Estimates for ideal, clean interfaces

[surrogate r²SCAN+rVV10] Tl2PtCl6(110)/Si(110): work of separation = 1.1 J m⁻²
[surrogate r²SCAN+rVV10] YB2(10-10)/Sb2Se3(101) (remark: this method failed a lab check: work of separation): work of separation = 2.8 J m⁻²
[surrogate r²SCAN+rVV10] F-43m AlP(111)A on R-3m RbLaSe2(0001): work of separation = 0.2 J m⁻²
[surrogate r²SCAN+rVV10] ThNi2(10-11)/SrTiO3(110) (remark: this method failed a lab check: work of separation): work of separation = 1.7 J m⁻²